PtTe8S4F12 (P21/c) by ML-r²SCAN -> r2SCAN-calculated ε_inf 5.66
Mg2Be2ZnCdO6 (C2, No. 5) by ML-r²SCAN -> high-frequency relative permittivity 3.48